Estimated by a model fitted to DFT

| compound | functional | remark | work of separation [J/m²] |
|---|---|---|---|
| cubic GaN(110) covered by tetragonal WSi₂(110) | estimated r2SCAN+rVV10 | this method failed a lab check: work of separation | 2.29 |
| WC-type MoP(101̄1) covered by CsCl-type PrHg(110) | estimated r2SCAN+rVV10 | - | 2.73 |
| cubic NaCl(100) covered by β-Ba₂TiO₄(001) | estimated r2SCAN+rVV10 | - | 0.56 |
| 1T-PtTe₂(0001) covered by hexagonal Be(101̄1) | estimated r2SCAN+rVV10 | - | 0.85 |
| Au(111) on B-ended ScB2(11−21) (aluminium diboride structure) | estimated r2SCAN+rVV10 | this method has passed no lab check, and failed one on pairs that react | 2.91 |
| hexagonal GaN(112̄0) covered by cubic LuMg(110) | estimated r2SCAN+rVV10 | this method failed a lab check: work of separation | 2.65 |
| Ti₅Si₃(101̄0) with a Li(110) overlayer | estimated r2SCAN+rVV10 | this method has passed no lab check, and failed one on pairs that react | 1.97 |
| CsCl-type NdCd(110) covered by tetragonal Hf₅Te₄(100) | estimated r2SCAN+rVV10 | - | 1.22 |
| TiO₂(112) (I4₁/amd) covered by bcc Ta(100) | estimated r2SCAN+rVV10 | this method failed a lab check: work of separation | 2.3 |
| cubic ZrIr₃(100) covered by hexagonal NbSi₂(0001) | estimated r2SCAN+rVV10 | - | 5.42 |
| monoclinic Te₂O₅(001) covered by cubic ZrRh₃(111) | estimated r2SCAN+rVV10 | this method failed a lab check: work of separation | 1.99 |
| rhombohedral CuGaO₂(011̄2) covered by orthorhombic HfSi₂(021) | estimated r2SCAN+rVV10 | this method failed a lab check: work of separation | 1.07 |